Surrogate-model predictions

P63/mmc Re(0001) on P4/nmm LaOF(100) | surrogate r2SCAN+rVV10 (remark: this method failed a lab check: work of separation) | ideal work of separation: 1.1 J/m^2
cubic Tl2PtCl6(111) with an orthorhombic ZrTe5(010) overlayer | surrogate r2SCAN+rVV10 (remark: this method failed a lab check: work of separation) | ideal work of separation: 0.2 J/m^2
P-6m2 WC(11-20) on Pm-3m RuAl(110) | surrogate r2SCAN+rVV10 | ideal work of separation: 4.6 J/m^2
I-42m Cu2ZnGeS4(110) on R-3m SrZrN2(10-14) | surrogate r2SCAN+rVV10 | ideal work of separation: 1.1 J/m^2
tetragonal AuI(001) with a cubic Mo3Si(100) overlayer | surrogate r2SCAN+rVV10 (remark: this method failed a lab check: work of separation) | ideal work of separation: 1.7 J/m^2
Pm-3m SrMg(100) on Pbam Ru5Si3(010) | surrogate r2SCAN+rVV10 | ideal work of separation: 3 J/m^2
cubic CoSi(111) with a hexagonal SrPd5(0001) overlayer | surrogate r2SCAN+rVV10 | ideal work of separation: 3.9 J/m^2
3C-Ag(100) with a tetragonal HfSiS(001) overlayer | surrogate r2SCAN+rVV10 | ideal work of separation: 0.9 J/m^2
rhombohedral LaCuO2(01-12) with a trigonal Pr2O2S(01-11) overlayer | surrogate r2SCAN+rVV10 | ideal work of separation: 1 J/m^2
Pm-3n V3Si(110) on Fm-3m RbCl(110) | surrogate r2SCAN+rVV10 (remark: this method failed a lab check: work of separation) | ideal work of separation: 0.8 J/m^2
inverse perovskite Ti3InN(100) with an orthorhombic Y3Ge5(010) overlayer | surrogate r2SCAN+rVV10 | ideal work of separation: 2.2 J/m^2
rhombohedral KLaS2(0001) with an orthorhombic Pt3Ge2(001) overlayer | surrogate r2SCAN+rVV10 (remark: this method failed a lab check: work of separation) | ideal work of separation: 0.6 J/m^2
cubic ZrO2(111) with a NaCl-type NaI(100) overlayer | surrogate r2SCAN+rVV10 | ideal work of separation: 0.3 J/m^2
rhombohedral RbLaS2(10-14) with a cubic AlAs(100) overlayer | surrogate r2SCAN+rVV10 | ideal work of separation: 0.8 J/m^2
In(101) on a Ti-terminated Ti2GaC(0001) (211 MAX structure) substrate | surrogate r2SCAN+rVV10 (remark: this method has passed no lab check, and failed one on pairs that react) | ideal work of separation: 3.2 J/m^2
orthorhombic CrB(010) with an orthorhombic IrGe(011) overlayer | surrogate r2SCAN+rVV10 | ideal work of separation: 3.6 J/m^2
I4/mmm Pt2Si(100) on Fm-3m KH(110) | surrogate r2SCAN+rVV10 (remark: this method failed a lab check: work of separation) | ideal work of separation: 1.2 J/m^2
body-centered cubic Li(100) with a tetragonal Co2B(110) overlayer | surrogate r2SCAN+rVV10 | ideal work of separation: 2.9 J/m^2
Im-3m Nb(110) on Pnma YScO3(001) | surrogate r2SCAN+rVV10 (remark: this method failed a lab check: work of separation) | ideal work of separation: 2.2 J/m^2
P42/mnm MgF2(100) on P4/nmm CaHI(001) | surrogate r2SCAN+rVV10 | ideal work of separation: 0.2 J/m^2
orthorhombic perovskite YScO3(001) with a hexagonal MoP(0001) overlayer | surrogate r2SCAN+rVV10 (remark: this method failed a lab check: work of separation) | ideal work of separation: 2.2 J/m^2
I4/mmm Ca4Sb2O(001) on P213 RuSi(100) | surrogate r2SCAN+rVV10 | ideal work of separation: 2 J/m^2
α-CaF2(110) with a cubic Laves phase LuIr2(100) overlayer | surrogate r2SCAN+rVV10 (remark: this method failed a lab check: work of separation) | ideal work of separation: 1.2 J/m^2
orthorhombic BaZnF4(010) with a body-centered cubic Na(100) overlayer | surrogate r2SCAN+rVV10 (remark: this method failed a lab check: work of separation) | ideal work of separation: 0.5 J/m^2
cubic MgS(100) with a cubic PdCu3(100) overlayer | surrogate r2SCAN+rVV10 (remark: this method failed a lab check: work of separation) | ideal work of separation: 1.1 J/m^2
δ-TaNi3(010) with a D0a Cu3Al(100) overlayer | surrogate r2SCAN+rVV10 | ideal work of separation: 4 J/m^2
cubic GaP(110) with an orthorhombic Pd3B(001) overlayer | surrogate r2SCAN+rVV10 (remark: this method failed a lab check: work of separation) | ideal work of separation: 2 J/m^2
Fm-3m Al(100) on P6/mmm AlB2(10-11) | surrogate r2SCAN+rVV10 | ideal work of separation: 2.1 J/m^2
tetragonal SnF4(001) with a cubic RbHgF3(100) overlayer | surrogate r2SCAN+rVV10 | ideal work of separation: 0.2 J/m^2
B1 LuN(100) with a cubic BaSe(100) overlayer | surrogate r2SCAN+rVV10 | ideal work of separation: 0.5 J/m^2
Mn5Si3-type Ti5Si3(10-11) with a tetragonal Mo2B(101) overlayer | surrogate r2SCAN+rVV10 | ideal work of separation: 5.1 J/m^2
orthorhombic ScSi(010) with a cubic Ba3SnO(110) overlayer | surrogate r2SCAN+rVV10 | ideal work of separation: 0.7 J/m^2